| crystal | symmetry | system | method | remark | result |
|---|---|---|---|---|---|
| orthorhombic Cs$_3$ZnCdAgSe$_5$ (001) surface | No. 51 | from the bulk band edges | ML-r2SCAN+rVV10 | - | ionization potential 3.6 eV |
| cubic Cd$_2$CrTaO$_6$ (111) surface | No. 225 | from the bulk band edges | ML-HSE | - | ionization potential 5.9 eV |
| tetragonal CoScZrO$_5$ | No. 99 | - | ML-r2SCAN+U | - | estimated band gap 1.4 eV |
| rhombohedral NiMn(PO$_4$)$_2$ (10-10) surface | No. 146 | - | ML-r2SCAN+U | - | surface energy 1.0 J/m² |
| monoclinic FePaO$_4$ | No. 14 | - | ML-r2SCAN+U | - | shear modulus 69 GPa |
| monoclinic Tl$_3$Bi$_2$ScS$_6$ | No. 12 | - | ML-r2SCAN+rVV10 | - | mean electron mass 0.3 electron masses |
| R-3 ScCl$_3$ (0001) grown on C2/m As$_2$Te$_3$ (100) | - | - | ML-r2SCAN+rVV10 | this method failed a lab check | work of separation 0.2 J/m² |
| CsLuMgTe3 | Cmcm | (010) surface | ML-r²SCAN | - | ionization potential 2.9 eV |
| Nb$_{0.85}$Ge$_{0.1}$Ti$_{0.05}$O$_{2.425}$ glass | - | - | ML-r²SCAN | a learned potential made the glass | static dielectric constant 22 |
| Mg$_3$Ti/a-HfSiO$_4$ gate stack | - | - | ML-r²SCAN | a learned potential made the glass | unrelaxed work of separation 1.4 J/m² |
| monoclinic ReMo$_5$O$_{13}$ | No. 4 | - | ML-r2SCAN+U | - | mean electron mass 4 electron masses |
| triclinic Li$_2$ZnAg$_2$HgGe$_2$Se$_8$ | No. 2 | Ge$_{\mathrm{Zn}}$, under the most favorable growth conditions for the defect | ML-r2SCAN with HSE06 band edges | further charges may be stable | formation energy with Fermi level in mid gap 0.6 eV |
| magnesium in tungsten at 650 K | - | - | ML-r²SCAN | - | free energy of segregation to grain boundaries -0.8 eV |
| monoclinic Rb$_3$LaBi$_2$S$_6$ | No. 12 | - | ML-r2SCAN+rVV10 | - | mean electron mass 0.6 electron masses |
| triclinic ordered Sb$_2$Se$_{2.625}$S$_{0.375}$ | No. 2 | Ga$_{\mathrm{i}}$ | an ML model of the study of a defect (r2SCAN+rVV10, against HSE06's band edges) | further charges may be stable | defect's formation energy in mid-gap, under the growth that favours it 1.2 eV |
| orthorhombic CaGa$_4$O$_7$ | No. 31 | - | ML-r²SCAN | - | electronic permittivity 3.1 |
| Si$_{0.67}$Sr$_{0.33}$O$_x$N$_y$ glass (N/(N+O) = 0.12) | - | - | an ML model of a learned potential | - | density 3.2 g/cm³ |
| MgO | - | F$_{\mathrm{O}}$ | ML-HSE | further charges may be stable | transition level above valence band (+1/0) 6.4 eV |
| LaCo4B | P6/mmm | - | ML-r²SCAN | - | resistivity at 300 K 40 μΩ cm |
| orthorhombic SrSc$_2$O$_4$ | No. 63 | oxygen interstitial migration, ion charge: -2, path: the easiest | ML-HSE06 on a learned potential's paths | - | migration barrier 0.5 eV |
| a-P$_{0.6}$Sn$_{0.4}$O$_{2.3}$/GaN heterojunction | - | - | ML-r2SCAN with hybrid band edges | a learned potential made the glass; this method failed a lab check | electron barrier 1.3 eV |
| orthorhombic ordered Ba$_{0.1875}$Ca$_{0.8125}$ | No. 38 | neutral V$_{\mathrm{Ca}}$, under calcium-rich conditions | ML-r²SCAN | - | defect formation energy 0.7 eV |
| orthorhombic Rh$_8$Zn$_5$Si$_4$ (010) surface | No. 65 | - | ML-r²SCAN | - | work function 4.5 eV |
| tetragonal Mg$_{32}$CrV$_7$O$_{40}$ | No. 83 | - | ML-r2SCAN+U and HSE06 | - | static permittivity 10 |